Surrogate-model predictions

{"formula": "h-BN", "case": "titanium substituting for boron paired with phosphorus substituting for boron", "xc": "ML-HSE06 hybrid DFT", "pair binding energy (positive if bound) for (P_B–Ti_B) (q = -2) from P_B (q = -1) + Ti_B (q = -1) [eV]": 1.06}
{"formula": "WSe2", "sg": "P6_3/mmc, no. 194", "case": "gold hopping between interstitial positions, bulk 2H, -1 charge state", "xc": "ML-estimated r2SCAN meta-GGA", "migration barrier [eV]": 1.06}
{"formula": "4H-SiC", "case": "antimony substituting for silicon paired with aluminum substituting for silicon", "xc": "ML-estimated HSE06 hybrid DFT", "pair binding energy (positive if bound) for (Al_Si–Sb_Si) (q = 0) from Al_Si (q = -1) + Sb_Si (q = +1) [eV]": 0.41}
{"formula": "beta-Ga2O3", "sg": "C2/m, no. 12", "case": "manganese interstitial paired with calcium substituting for gallium", "xc": "surrogate HSE06 hybrid DFT", "remark": "shallow levels aren't counted", "(2+/+) level's depth below the conduction band minimum [eV]": 2.33}
{"formula": "fluorite CaF2", "case": "oxygen substituting for fluorine paired with hafnium substituting for calcium", "xc": "ML-HSE06 hybrid DFT", "pair binding energy (positive if bound) for (Hf_Ca–O_F) (q = +2) from Hf_Ca (q = +2) + O_F (q = 0) [eV]": 0.27}
{"formula": "GaN", "case": "gallium interstitial paired with carbon substituting for gallium", "xc": "ML-HSE06 hybrid DFT", "remark": "shallow levels aren't counted", "(2+/+) level relative to the valence band maximum [eV]": 2.48}
{"formula": "α-quartz SiO2", "sg": "P3_221, no. 154", "case": "oxygen interstitial paired with the copper interstitial", "xc": "ML-predicted HSE06 hybrid DFT", "pair binding energy (positive if bound) for neutral pair from neutral constituents [eV]": 4.77}
{"formula": "quartz-type GeO2", "case": "potassium interstitial paired with the fluorine interstitial", "xc": "ML-HSE06 hybrid DFT", "pair binding energy (positive if bound) for (F_i–K_i) (q = +2) from F_i (q = +1) + K_i (q = +1) [eV]": -0.36}
{"formula": "C", "sg": "Fd-3m, no. 227", "case": "lutetium–vacancy pair moving on the carbon sublattice, diamond-cubic, -2 charge state", "xc": "estimated r2SCAN meta-GGA", "migration barrier [eV]": 8.93}
{"formula": "ZnSe", "case": "scandium substituting for zinc paired with nickel substituting for zinc", "xc": "surrogate HSE06 hybrid DFT", "remark": "shallow levels aren't counted", "(+/0) level's depth below the conduction band minimum [eV]": 0.91}
{"formula": "Y2O3", "sg": "Ia-3, no. 206", "case": "sulfur hopping between interstitial positions, bixbyite, +2 charge state", "xc": "estimated r2SCAN meta-GGA", "migration barrier [eV]": 1.77}
{"formula": "TaC", "sg": "Fm-3m, no. 225", "case": "arsenic–vacancy pair moving on the tantalum sublattice, rock-salt", "xc": "surrogate r2SCAN meta-GGA", "migration barrier [eV]": 4.48}
{"formula": "Ge", "case": "oxygen interstitial paired with copper at a substitutional site", "xc": "surrogate HSE06 hybrid DFT", "pair binding energy (positive if bound) for Fermi energy at the conduction band edge [eV]": 0.1}
{"formula": "hexagonal La2O3", "case": "copper interstitial paired with boron substituting for lanthanum", "xc": "ML-HSE06 hybrid DFT", "pair binding energy (positive if bound) for (B_La–Cu_i) (q = +1) from B_La (q = 0) + Cu_i (q = +1) [eV]": 1}
{"formula": "monoclinic ZrO2", "case": "silicon substituting for zirconium paired with rhenium substituting for zirconium", "xc": "estimated HSE06 hybrid DFT", "pair binding energy (positive if bound) for (Re_Zr–Si_Zr) (q = -3) from Re_Zr (q = -1) + Si_Zr (q = -2) [eV]": -0.09}
{"formula": "ceria (CeO2)", "sg": "Fm-3m", "case": "vacancy of Ce next to interstitial Ni", "xc": "ML-HSE06 hybrid DFT", "pair binding energy (positive if bound) for (V_Ce–Ni_i) (q = 0) from V_Ce (q = -2) + Ni_i (q = +2) [eV]": 3.53}